At the ML-r2SCAN level, Na4MoO5 (space group P1) shows a cohesive energy of 4.5 eV/atom.
At the ML-r2SCAN level, B16GaLi15 (space group Cm) shows a cohesive energy of 4.2 eV/atom.
According to ML-r2SCAN+rVV10, Ba₃Se₂Te (space group No. 71) has a cohesive energy of 4.7 eV/atom.
According to ML-r2SCAN, Ni₄Re₃ (space group No. 176) has a cohesive energy of 6.0 eV/atom.
According to ML-r2SCAN, As₂PtZr₆ (space group No. 189) has a cohesive energy of 6.0 eV/atom.
At the ML-r2SCAN+rVV10 level, C₃H₅CdNO₂S (space group No. 19) shows a cohesive energy of 4.3 eV/atom.
At the ML-r2SCAN level, LaNiSc (space group No. 129) shows a cohesive energy of 4.5 eV/atom.
At the ML-r2SCAN level, Ge₃N₅Ti (space group No. 156) shows a cohesive energy of 5.0 eV/atom.
At the ML-r2SCAN+rVV10 level, GdRb₂TbTe₄ (space group No. 10) shows a cohesive energy of 4.2 eV/atom.
According to ML-r2SCAN+rVV10, Ni₃P₃Re (space group No. 221) has a cohesive energy of 5.1 eV/atom.
According to ML-r2SCAN, GaMg₃Nb₁₂Sc₂Ti₄ (space group No. 25) has a cohesive energy of 5.1 eV/atom.
According to ML-r2SCAN+rVV10, Br₂CdF₂In₂ (space group No. 12) has a cohesive energy of 3.1 eV/atom.
According to ML-r2SCAN+rVV10, La₂MgSnTe₆ (space group No. 6) has a cohesive energy of 4.0 eV/atom.
At the ML-r2SCAN level, O₁₂Si₅Zn₂ (space group No. 4) shows a cohesive energy of 5.8 eV/atom.
At the ML-r2SCAN+rVV10 level, C8H11N7O5 (space group Cmc21) shows a cohesive energy of 4.7 eV/atom.
At the ML-r2SCAN+rVV10 level, La4SbS3 (space group Pmmm) shows a cohesive energy of 5.8 eV/atom.
According to ML-r2SCAN, Ba₃CaGa₂NbO₁₁ (space group No. 164) has a cohesive energy of 5.5 eV/atom.
According to ML-r2SCAN, Tb3Ir3Ga2 (space group Cmcm) has a cohesive energy of 5.8 eV/atom.
At the ML-r2SCAN level, Al₅NbP₄ (space group No. 123) shows a cohesive energy of 4.2 eV/atom.
According to ML-r2SCAN+rVV10, Ca₂MgSnTe₄ (space group No. 166) has a cohesive energy of 3.7 eV/atom.
At the ML-r2SCAN level, Fe₄Mo₁₄N₂₄Re (space group No. 38) shows a cohesive energy of 5.6 eV/atom.
According to ML-r2SCAN, Ba₅Ca₁₅Fe₈Ir₂₄Mg₃Ta₉ (space group No. 12) has a cohesive energy of 5.6 eV/atom.
According to ML-r2SCAN, Al₂Be₃S₈Si (space group No. 81) has a cohesive energy of 4.5 eV/atom.
According to ML-r2SCAN, HfInTiZn (space group No. 99) has a cohesive energy of 4.0 eV/atom.
At the ML-r2SCAN level, Hf9Ti3V6Pd2 (space group R-3m) shows a cohesive energy of 5.6 eV/atom.
At the ML-r2SCAN level, C₂Fe₂O₁₃Ti₃ (space group No. 149) shows a cohesive energy of 6.1 eV/atom.
According to ML-r2SCAN, B₂Ge₃N₇Sm (space group No. 217) has a cohesive energy of 5.4 eV/atom.
According to ML-r2SCAN, Na14La7Sn18Pd (space group Pm-3m) has a cohesive energy of 3.1 eV/atom.
At the ML-r2SCAN level, N₄SrWZn₂ (space group No. 121) shows a cohesive energy of 4.6 eV/atom.
At the ML-r2SCAN+rVV10 level, Ga4Pd3W6Se14O6 (space group P-6m2) shows a cohesive energy of 5.0 eV/atom.
According to ML-r2SCAN+rVV10, AsP₂Se₃Ti₆ (space group No. 12) has a cohesive energy of 5.3 eV/atom.
According to ML-r2SCAN, Co₃GaH₅NdZr (space group No. 129) has a cohesive energy of 3.9 eV/atom.